formula  symmetry  system  functional  remark  result
W$_3$Nb$_2$HfCdLi$_2$O$_{18}$  #1  -  ML-r2SCAN  without LO-TO splitting  highest-frequency Γ mode without LO–TO splitting 959 1/cm
SnSr$_2$  #62  Li dopant on a Sr site, at the allowed chemical potentials that minimize its formation energy  ML-r2SCAN with HSE06 band edges  further charges may be stable  midgap formation energy 0.39 eV
Cmcm YGe(010) on Fm-3m CdF2(111), fit 3  -  -  ML-r2SCAN+rVV10 with HSE06 band edges  this method failed a lab check  electron Schottky barrier 0.05 eV
O-terminated diamond (001) covered by Ti$_4$P$_3$  -  -  ML-r2SCAN with HSE06 band edges  this method failed a lab check  electron Schottky barrier 3.03 eV
TlCs$_3$At$_4$  #166  -  ML-r2SCAN+rVV10  -  shear modulus of elasticity 5.3 GPa
C$_{10}$H$_{20}$ClNO$_3$  #9  -  an ML model of a calculation of effective masses (r2SCAN on HSE06's structure, without spin-orbit coupling)  -  average hole effective mass 17.4 m0
Ru$_6$Zn$_4$La$_{20}$Ba  #107  -  ML-r2SCAN  -  Drude plasma energy ħΩ_p 1.69 eV
two-layer SnSe slab  -  -  ML-r2SCAN+rVV10  this method failed a lab check  interlayer separation energy 0.494 J m⁻²
amorphous Sn$_{0.61}$W$_{0.39}$O$_{2.39}$  -  -  ML-r2SCAN+rVV10  a learned potential made the glass  dens. 6.32 g/cm³
Gd$_2$O$_2$S  #202  -  ML-r2SCAN  -  effective mass of holes 1.55 m0
Ca2GaGe  Amm2  -  ML-r2SCAN, quasi-harmonic to first order  -  r2SCAN-calculated average linear thermal expansivity at T = 300 K 15.4 10⁻⁶/K
(20-1) Cu$_2$Ag$_2$SeO$_6$ surface  #12  from the bulk band edges  ML-HSE06  -  ionization potential (IP) 6.42 eV
emplectite BiCuS$_2$ (001)/wurtzite-stannite Cu$_2$MgSiS$_4$ (010) heterointerface  -  -  ML-r2SCAN+rVV10 with HSE06 band edges  -  VBO (film − the substrate) 0.04 eV
AlGaN$_2$ (0001) covered by PdGa$_5$  -  -  ML-r2SCAN with HSE06 band edges  this method failed a lab check  electron Schottky barrier 1.73 eV
amorphous Sn0.8Zr0.2O2 on 4H-SiC  -  -  ML-r2SCAN with hybrid band edges  a learned potential made the glass; this method failed a lab check  CBO (insulator − the semiconductor) -1.57 eV
Bi$_3$Ag  #229  -  ML-r2SCAN+rVV10  -  estimated electronic band gap 0.00 eV
Be$_2$La$_3$B$_4$  #164  neutral B vacancy defect, B-rich conditions  ML-r2SCAN  -  formation enthalpy 2.02 eV
trigonal magnesium chloride (0001)/rhombohedral Ba$_3$As$_2$O$_8$ (0001) heterointerface  -  -  ML-r2SCAN+rVV10 with HSE06 band edges  -  VBO (film − the substrate) -3.38 eV
Zn3SeS2  Fdd2  (132) surface, from the bulk band edges  ML-r2SCAN+rVV10  -  ionization potential (IP) 6.18 eV
Pd  #194  silver dissolved at low concentration  ML-r2SCAN  -  solution energy referenced to the solute's elemental chemical potential 0.01 eV
Hf$_2$N$_2$Se  #194  N on the Se site  ML-DD-RSH-CAM  further charges may be stable  ε(0/1−) − E$_v$ 0.01 eV
(100) Al$_3$Co$_4$Ge surface  #123  -  ML-r2SCAN  -  E$_{vac}$ − E$_F$ 4.45 eV
amorphous Se$_{0.37}$Ge$_{0.31}$Si$_{0.2}$S$_{0.12}$  -  -  ML-HSE06  a learned potential made the glass  estimated bandgap energy with band tails omitted 2.02 eV
Ni$_4$Pt$_3$Ge$_4$  #71  -  ML-r2SCAN  -  resistivity ρ at 300 K 26.1 μΩ-cm